Estimated by a model fitted to DFT

| crystal | space group | case | theory | remark | result |
|---|---|---|---|---|---|
| monoclinic HfO2 | P21/c | Ba on Hf's site next to Re on Hf's site | ML-predicted HSE06 hybrid DFT | shallow levels aren't counted | transition level above valence band (0/-1) 3.07 eV |
| 4H-SiC | - | Co_i-Si_C complex | ML-HSE06 hybrid DFT | shallow levels aren't counted | transition level above valence band (0/-1) 3.08 eV |
| α-quartz GeO2 | P3_121, trigonal | Ti_Ge-N_O complex | ML-predicted HSE06 hybrid DFT | - | binding energy (positive if they attract) (between neutral defects) -0.24 eV |
| α-quartz SiO2 | P3_221, trigonal | Li_i-H_i complex | estimated HSE06 hybrid DFT | shallow levels aren't counted | transition level above valence band (+2/0) 3.59 eV |
| alpha-Al2O3 | R-3c | interstitial Be next to interstitial C | surrogate HSE06 hybrid DFT | - | binding energy (positive if they attract) (between neutral defects) 5.12 eV |
| cubic GaSb | - | Re_Ga-Hf_Ga complex | ML-HSE06 hybrid DFT | - | binding energy (positive if they attract) (Fermi level at the conduction band's bottom) 0.35 eV |
| A-type La2O3 | - | Sb_La-P_La complex | ML-estimated HSE06 hybrid DFT | shallow levels aren't counted | transition level above valence band (0/-2) 4.14 eV |
| monoclinic ZrO2 | P21/c | Zr on O's site next to interstitial F | ML-predicted HSE06 hybrid DFT | - | binding energy (positive if they attract) (Fermi level at the conduction band's bottom) 0.56 eV |
| 2H-AlN | - | Sr_Al-Be_Al complex | ML-HSE06 hybrid DFT | - | binding energy (positive if they attract) (Be_Al(-1) + Sr_Al(0) → Be_Al–Sr_Al(-1)) 0.86 eV |
| CuAu-I ordered InGaAs2 | P-4m2 | Sb on Ga's site next to Zn on Ga's site, an ordered alloy | surrogate HSE06 hybrid DFT | - | binding energy (positive if they attract) (Sb_Ga(+2) + Zn_Ga(-1) → Sb_Ga–Zn_Ga(+1)) 0.51 eV |
| sphalerite ZnSe | - | v_Zn-Ta_Zn complex | ML-HSE06 hybrid DFT | - | binding energy (positive if they attract) (Fermi level at the conduction band's bottom) 0.58 eV |
| WC-type TaN | - | Si–vacancy pair moving on the N sublattice | ML-predicted r2SCAN meta-GGA | - | migration barrier 5.24 eV |
| bulk 2H-MoS2 | - | migration of the Cl interstitial, q = -1 | ML-predicted HSE06 hybrid DFT | - | migration barrier 0.97 eV |
| diamond-cubic Ge | Fd-3m, cubic | v_Ge-Bi_Ge complex | estimated HSE06 hybrid DFT | - | binding energy (positive if they attract) (Fermi level at the valence band's top) 1.16 eV |
| 2H-WS2 | P63/mmc | Be on W's site next to interstitial Cr | ML-HSE06 hybrid DFT | - | binding energy (positive if they attract) (Be_W(-3) + Cr_i(+1) → Be_W–Cr_i(-2)) 2.48 eV |
| HfZrO4 | Pc, monoclinic | Cr_i-Al_Zr complex, an ordered alloy | ML-estimated HSE06 hybrid DFT | shallow levels aren't counted | transition level above valence band (-1/-2) 5.13 eV |
| monoclinic Ga2O3 | - | Sr_Ga-Mo_Ga complex | estimated HSE06 hybrid DFT | - | binding energy (positive if they attract) (Mo_Ga(+3) + Sr_Ga(-1) → Mo_Ga–Sr_Ga(+2)) 1.25 eV |
| ZB GaAs | - | F_i-Fe_Ga complex | ML-predicted HSE06 hybrid DFT | shallow levels aren't counted | transition level above valence band (+1/0) 0.02 eV |
| h-BN | - | v_B-La_B complex | ML-predicted HSE06 hybrid DFT | shallow levels aren't counted | transition level below conduction band (-2/-3) 0.36 eV |
| cubic Sc2O3 | Ia-3, cubic | Co_i-B_Sc complex | ML-estimated HSE06 hybrid DFT | shallow levels aren't counted | transition level above valence band (+2/+1) 2.84 eV |
| sinoite (Si2N2O) | - | Cl_i-Mn_Si complex | surrogate HSE06 hybrid DFT | - | binding energy (positive if they attract) (Mn_Si(-1) + Cl_i(0) → Mn_Si–Cl_i(-1)) 1.41 eV |
| zinc-blende GaP | - | Te_P-Mo_Ga complex | ML-predicted HSE06 hybrid DFT | shallow levels aren't counted | transition level above valence band (+1/0) 1.25 eV |
| cubic CeO2 | - | Cr_i-W_Ce complex | ML-predicted HSE06 hybrid DFT | - | binding energy (positive if they attract) (W_Ce(+2) + Cr_i(+4) → W_Ce–Cr_i(+6)) -0.38 eV |
| C | Fd-3m, cubic | F_i-C_i complex | ML-predicted HSE06 hybrid DFT | - | binding energy (positive if they attract) (C_i(+1) + F_i(-1) + h⁺ → C_i–F_i(+1)) 3.06 eV |